Machine-learning estimates, not calculations

ML-HSE06 predicts that a complex of substitutional Ag and substitutional In in diamond cubic Si (Fd3̄m) has a complex binding energy (positive = bound) for neutral pair from neutral constituents of 1.4 eV.